compound; space group; case; theory; remark; result
orthorhombic YGe(010)/cubic BaSnO3(100); -; -; ML-r²SCAN+rVV10 with HSE06 band edges; this method failed a lab check; electron barrier -0.81 eV
β-Al1.5In0.25Ga0.25O3/β-AlInxGa1−xO3 (x = 0.25) interface on a (001) β-Al0.25Ga1.75O3 substrate; -; -; an ML model of a dielectric-dependent hybrid with spin–orbit coupling; this method failed a lab check; hole barrier from the first layer into the second -0.16 eV
CsSe8Y5; P-4, #81; -; ML-r²SCAN+rVV10; -; estimated band gap 1.98 eV
BaMn2O5Sr; P4/mmm, #123; -; ML-HSE06; -; estimated band gap 2.54 eV
AgSc2Zn; Fm-3m, #225; neutral vacancy on the zinc sublattice, Zn-rich growth conditions; ML-r²SCAN; -; formation energy 1.71 eV
Be2GeP4Si; I-4, #82; substitutional aluminum impurity at the silicon site, at the allowed chemical potentials that minimize its formation energy; ML-r²SCAN with HSE06 band edges; further charges may be stable; formation energy with Fermi level in mid gap 0.33 eV
Hf2N2S; P-3m1, #164; substitutional fluorine impurity at the sulfur site, at the allowed chemical potentials that minimize its formation energy; ML-r²SCAN with HSE06 band edges; further charges may be stable; formation energy with Fermi level in mid gap 0.37 eV
Al6TiW2; C222, #21; (101)-oriented surface; ML-r²SCAN; -; work function 4.45 eV
Ag4NbY; P6/mmm, #191; (10-14)-oriented surface; ML-r²SCAN; -; work function 3.86 eV
tetragonal Ba2SnO4(001) with a cubic ZnS(110) overlayer; -; -; ML-r²SCAN+rVV10 with HSE06 band edges; -; valence offset (film less substrate) 0.64 eV
O2STe3Zn6; Cm, #8; -; ML-r²SCAN; -; static dielectric constant 12.5
Fe3NiRu4Si; P-1, #2; -; ML-r²SCAN; -; plasma frequency 2.62 eV